Properties predicted by machine learning for known or invented materials:

We ran ML-r2SCAN+rVV10 on Rb6Pd2SI6Cl6 (space group Pmm2, No. 25) and found that its hole mass (along c) is 2.11 m_e.
We ran ML-r2SCAN+rVV10 on Fr4Rb4CdPd3Br16 (space group P2/c, No. 13) and found that its hole mass (along c) is 5.3 m_e.
When LiAlO2 (space group R-3m, No. 166) is calculated with ML-r²SCAN, the hole mass (along c) is 2.73 m_e.
We ran ML-r2SCAN+rVV10 on Al4GeSiTe2 (space group I-4) and found that its hole mass (along c) is 0.49 m_e.
When Ba3Co2O6 (space group C2/m, No. 12) is calculated with ML-r2SCAN+U, the hole mass (along c) is 4.5 m_e.
When Ti3CdHgPtO10 (space group Fmmm, No. 69) is calculated with ML-r²SCAN, the hole mass (along c) is 2.42 m_e.
When CaVS4 (space group I4_1md, No. 109) is calculated with ML-r2SCAN+U, the hole mass (along c) is 3.0 m_e.
When TlAsF4 (space group I4/mcm) is calculated with ML-r²SCAN, the hole mass (along c) is 2.43 m_e.
When SrBiO(PO4) (space group C2, No. 5) is calculated with ML-r2SCAN+U, the hole mass (along c) is 1.01 m_e.
We ran ML-r²SCAN on CaCuAcSe3 (space group Cmcm, No. 63) and found that its hole mass (along c) is 1.20 m_e.
When Lu2ZnRuO6 (space group R-3) is calculated with ML-r²SCAN, the hole mass (along c) is 3.7 m_e.
When Ce3Co3As4H4O20 (space group Fdd2) is calculated with ML-r2SCAN+U, the hole mass (along c) is 24.9 m_e.
When La3TmGa4F24 (space group C2/m) is calculated with ML-r²SCAN, the hole mass (along c) is 11.6 m_e.
We ran ML-r2SCAN+rVV10 on Cs5BaPd9Se12 (space group Cmme) and found that its hole mass (along c) is 3.5 m_e.
We ran ML-r2SCAN+rVV10 on Cs3KF8 (space group P2/c, No. 13) and found that its hole mass (along c) is 11.1 m_e.
We ran ML-r²SCAN on K3IrO3 (space group Cmcm, No. 63) and found that its hole mass (along c) is 9.9 m_e.